Estimates, from a fitted model

# ML-estimated bandgap [eV]; ML-estimated formation enthalpy [eV per atom]; ML-estimated elastic modulus [GPa]; ML-estimated highest phonon frequency [cm⁻¹]
ZrS$_{1.98}$O$_{0.02}$: 1.83, -1.8, 63, 347
Ca$_{10}$Si$_{16}$B$_{6}$O$_{51}$: 7.82, -3.2, 149, 1250
CdIn$_{2}$MoSe$_{3}$S$_{3}$: 1.58, -0.64, 46.8, 387
Rb$_{5}$K$_{6}$(FeO$_{2}$)$_{11}$: 2.78, -1.8, 64, 741
KInSiS$_{4}$: 3.39, -1.1, 29.7, 546
KCuI2Br: 1.45, -0.9, 17.2, 194
Ca$_{3}$ZnPtO$_{6}$: 2.81, -2.4, 157, 653
P$_{4}$PdO$_{11}$: 2.76, -2.1, 51, 1288
Cs2AgBiBr2.43I3.57: 2.07, -1.1, 21.6, 165
Mg$_{0.1}$Cd$_{0.9}$O: 2.70, -1.5, 104, 503
NaFeSnS$_{4}$: 1.28, -0.75, 33.2, 382
GeSb$_{2}$Se$_{4}$: 0.72, -0.29, 53, 217
AgLaGeS$_{4}$: 2.85, -1.2, 57, 405
CoIn$_{0.1}$Ga$_{1.9}$S$_{4}$: 2.00, -0.8, 66, 420
Zn$_{0.8}$In$_{2.1}$Ag$_{0.09}$Cu$_{0.01}$Se$_{4}$: 1.60, -0.68, 47.9, 232
Cd$_{4}$SiS$_{6}$Cu$_{0.0049}$Ag$_{0.0001}$: 2.79, -0.79, 53, 524